ML-r2SCAN+rVV10 predicts that Co₂GeTe₆ (space group #162) has an interband ε_2 at 0.75 eV of 33.3.
ML-DD-r2SCANH with spin-orbit coupling predicts that NaBaY(BO₃)₂ (space group #148) has a smallest vertical gap relative to the band gap E_g, both from DD-r2SCANH of 0.020 eV.
ML-r2SCAN+rVV10 gives KLaTe2 (space group R-3m) (at 300 K) a percentage contribution of four-phonon processes to the scattering of heat-carrying phonons of 12.2.
ML-HSE gives Ca15PbGe16O48 (space group Cm) a predicted direct band gap of 3.30 eV.
ML-r²SCAN gives vanadium aluminum germanide (VAlGe₂) (space group #62) a spontaneous magnetization of 0.003 T.
ML-r²SCAN gives Ca₃Al₂GeSi₃O₁₃F₂ (space group #2) a hole density-of-states effective mass of 8.4 m0.
ML-r²SCAN gives YTb3C4 (space group P-3m1) an E_coh per atom of 6.36 eV atom⁻¹.
ML-r²SCAN gives ruthenium tin telluride (Ru₃Sn₂Te₂) (space group #147) a density of states at the Fermi energy of 0.518 per eV per atom.